## orthorhombic Ca₃In₂P₄ (Pnnm), 300 K
ML-r²SCAN+rVV10 results
lattice thermal conductivity (c): 3.4 W/(m K)

## 40Y₂O₃–33.9B₂O₃–13.9MgO–12.2CaO glass (mol%)
ML-r²SCAN with HSE06's shift results
remark: a learned potential made the glass; this method failed a lab check
refractive index at 633 nm: 1.81

## monoclinic AlMoO₄F (C2/m)
ML-r2SCAN meta-GGA results
vibrational free energy (50 K): 79 meV/atom

## orthorhombic ordered Hg₀.₅Cd₀.₅S (Pmn2₁), Hᵢ defect
ML-DD-RSH-CAM results
remark: further charges may be stable
transition level below conduction band (+1/0): 0.0 eV

## Hf5InV2 (I4/mcm)
ML-r2SCAN meta-GGA results
reflectance (550 nm): 52 %

## rhombohedral Co₃PtGe₄ (R3)
ML-r2SCAN meta-GGA results
size of the spin polarisation at Fermi level: 19 %

## monoclinic C₁₈H₁₇Te₃O (P2₁)
ML-r²SCAN+rVV10 results
volume: 11 Å³/atom

## orthorhombic Ag₂SiTe₂S (Cmc2₁), 300 K
ML-r2SCAN meta-GGA results
lattice thermal conductivity (c): 0.6 W/(m K)

## cubic ytterbium stannate (Fd3̄m)
ML-r2SCAN meta-GGA results
mean sound speed: 3.9 km/s

## LaYO₃(100) [Pnma] on V(110) [Im3̄m]
ML-r²SCAN+rVV10 results
shortest distance across: 2.0 Å

## P4/nmm HfSiS(001) on Fm-3m Ir(111)
ML-r²SCAN+rVV10 results
contact potential: -0.9 eV

## trigonal ordered In₀.₂₅Ga₀.₇₅BiS₃ (P3̄m1)
ML-r²SCAN+rVV10 shifted to the HSE06 gap results
birefringence at 589 nm: 0.15